Within ML-r2SCAN+U and HSE06, orthorhombic Gd$_{3}$GaO$_{6}$ (Cmc2$_{1}$) is found to have a k²_max (thickness-shear mode) of 1.3 %.
Ca3Ga2SiBiO10 (C2) was studied in ML-r2SCAN, where its k²_max (thickness-shear mode) equals 4.5 %.
Within ML-r2SCAN+rVV10 and r2SCAN, orthorhombic Ag$_{3}$NbTe$_{2}$Se$_{2}$ (Cmm2) is found to have a k²_max (thickness-shear mode) of 2.0 %.
Within ML-r2SCAN+U and HSE06, trigonal SrFeRuSe$_{6}$ (P31m) is found to have a k²_max (thickness-shear mode) of 1.3 %.